Estimates for ideal, clean interfaces

ML-predicted r²SCAN+rVV10 gives lithium(110) on a Hf$_{3}$Si$_{2}$(110) substrate a separation work of 2.16 J m-2.
ML-predicted r²SCAN+rVV10 predicts that P63/mmc K3P(10-10) on P-3m1 BaMg2Bi2(0001) has a separation work of 0.68 J m-2.
ML-predicted r²SCAN+rVV10 predicts that ruthenium diboride (100) on a ditantalum silicide (101) substrate has a separation work of 4.21 J m-2.
ML-predicted r²SCAN+rVV10 predicts that SrNbO$_{3}$(010) on a titanium dioxide (100) [P4$_{2}$/mnm] substrate (remark: this method failed a lab check: work of separation) has a separation work of 1.6 J m-2.
ML-predicted r²SCAN+rVV10 predicts that Cr$_{5}$B$_{3}$(001) on a TaRu(110) substrate has a separation work of 5.82 J m-2.
ML-predicted r²SCAN+rVV10 predicts that Cu3Au(111) on Nb2C(01−12) (anti-CdI2 structure) (remark: this method has passed no lab check, and failed one on pairs that react) has an ideal work of separation (W$_{sep}$) of 3.14 J m-2.
ML-predicted r²SCAN+rVV10 gives dihafnium silicide (001) on a boron phosphide (100) substrate (remark: this method failed a lab check: work of separation) a separation work of 4.96 J m-2.
ML-predicted r²SCAN+rVV10 gives ruthenium aluminide (111) on a gold(111) substrate a separation work of 3.31 J m-2.
ML-predicted r²SCAN+rVV10 gives platinum(100) on a tetragonal yttrium disilicide (101) substrate a separation work of 4.83 J m-2.
ML-predicted r²SCAN+rVV10 gives ThRh$_{3}$(110) on a calcium orthostannate (010) substrate (remark: this method failed a lab check: work of separation) a separation work of 2.97 J m-2.
ML-predicted r²SCAN+rVV10 gives iron rhodium (110) on a sodium chloride (100) substrate (remark: this method failed a lab check: work of separation) a separation work of 0.47 J m-2.
ML-predicted r²SCAN+rVV10 gives aluminum phosphate (0001) on a hafnium disulfide (0001) substrate a separation work of 0.19 J m-2.
ML-predicted r²SCAN+rVV10 gives Pnma SnSe(100) on F-43m TbNiSb(110) a separation work of 1 J m-2.
ML-predicted r²SCAN+rVV10 predicts that ScPt(110) on a Gd$_{3}$BiO$_{3}$(20$\bar{1}$) substrate (remark: this method failed a lab check: work of separation) has a separation work of 1.88 J m-2.
ML-predicted r²SCAN+rVV10 gives Ca(111) on LaScO3(100) (orthorhombic perovskite structure) (remark: this method failed a lab check: a work of adhesion's change between two substrates) an ideal work of separation (W$_{sep}$) of 1.27 J m-2.
ML-predicted r²SCAN+rVV10 predicts that Pmmn Cu3Al(100) on P-3m1 Ni2In3(10-10) has a separation work of 2.79 J m-2.
ML-predicted r²SCAN+rVV10 gives hafnium dihydride (101) on a La$_{4}$Ti$_{3}$O$_{12}$(10$\bar{1}$4) substrate (remark: this method failed a lab check: work of separation) a separation work of 1.38 J m-2.
ML-predicted r²SCAN+rVV10 gives Hf$_{5}$Te$_{4}$(110) on an YMg(100) substrate a separation work of 1.58 J m-2.
ML-predicted r²SCAN+rVV10 predicts that P21/m Ir4Si5(10-1) on P-3m1 MgCl2(0001) (remark: this method failed a lab check: work of separation) has a separation work of 0.24 J m-2.
ML-predicted r²SCAN+rVV10 gives chromium tetraboride (100) on a Hf$_{3}$Ge$_{2}$(100) substrate a separation work of 4.45 J m-2.
ML-predicted r²SCAN+rVV10 predicts that YbPd(110) on a diniobium carbide (100) substrate has a separation work of 2.73 J m-2.
ML-predicted r²SCAN+rVV10 gives YPd$_{3}$(111) on a lithium(111) substrate a separation work of 1.97 J m-2.
ML-predicted r²SCAN+rVV10 gives P-3m1 Ni2In3(01-11) on Fm-3m DyH2(110) a separation work of 1.52 J m-2.
ML-predicted r²SCAN+rVV10 gives LiZn(110) on a rubidium azide (001) substrate (remark: this method failed a lab check: work of separation) a separation work of 0.69 J m-2.
ML-predicted r²SCAN+rVV10 gives I-42d MgSiAs2(101) on Pbca PdSe2(001) a separation work of 0.58 J m-2.
ML-predicted r²SCAN+rVV10 predicts that Fm-3m BaO(100) on P42/mnm MgH2(110) has a separation work of 0.64 J m-2.
ML-predicted r²SCAN+rVV10 predicts that monoclinic molybdenum dioxide (100) on a LaRh$_{2}$(111) substrate has a separation work of 2.11 J m-2.
ML-predicted r²SCAN+rVV10 predicts that hexagonal boron nitride (0001) on a calcium orthostannate (010) substrate has a separation work of 0.67 J m-2.
ML-predicted r²SCAN+rVV10 gives silica(101) [P4$_{1}$2$_{1}$2] on a distrontium silicide (001) substrate a separation work of 2.86 J m-2.
ML-predicted r²SCAN+rVV10 gives magnesium diboride (10$\bar{1}$1) on a nickel germanide (101) substrate a separation work of 2.6 J m-2.
ML-predicted r²SCAN+rVV10 gives molybdenum diboride (01$\bar{1}$2) on a LaCu$_{2}$(10$\bar{1}$0) substrate a separation work of 3.45 J m-2.
ML-predicted r²SCAN+rVV10 predicts that Imm2 Cu2SnTe3(010) on I4/mcm Ta2B(211) has a separation work of 2.3 J m-2.